ML estimates:

According to ML-r2SCAN, ScTlReSnF12 (P-1) has an estimated least direct gap of 2.1 eV.

At the ML-r²SCAN+rVV10 level, S6H2BrF3 (Pc) shows an estimated least direct gap of 2.9 eV.

At the ML-r²SCAN+rVV10 level, Ge6H6ClN (Pnma) shows an estimated least direct gap of 1.9 eV.

At the ML-r²SCAN+rVV10 level, Cs2BaZrS4 (C2/c) shows an estimated least direct gap of 3.1 eV.

At the ML-HSE06 level, Ti4NiBr6Cl8 (Pm) shows an estimated least direct gap of 2.3 eV.

According to ML-r2SCAN, CoCu2Ge4Se4O4 (Pm) has an estimated least direct gap of 0.5 eV.

At the ML-r2SCAN level, Y3Lu9O10F16 (R3) shows an estimated least direct gap of 5.7 eV.

At the ML-r2SCAN level, KCuZrSe3 (Cmcm) shows an estimated least direct gap of 0.5 eV.

According to ML-r²SCAN+rVV10, Rb2Ti2Se5 (C2/m) has an estimated least direct gap of 1.0 eV.

At the ML-r²SCAN+rVV10 level, C15H14O5 (P2_1) shows an estimated least direct gap of 3.2 eV.

At the ML-r²SCAN+U level, BaMn(PO4)2 (C2/m) shows an estimated least direct gap of 2.2 eV.

According to ML-HSE06, Zn3O2(CO3) (C2) has an estimated least direct gap of 4.1 eV.

At the ML-HSE06 level, Sc2B3N5 (P2_1/c) shows an estimated least direct gap of 2.9 eV.

At the ML-r2SCAN level, BaIrSc2O6 (P21) shows an estimated least direct gap of 0.3 eV.

According to ML-r2SCAN, CuHfO3 (P2_13) has an estimated least direct gap of 1.2 eV.

At the ML-r²SCAN+rVV10 level, AgBe2AlSe4 (Pmn2_1) shows an estimated least direct gap of 2.9 eV.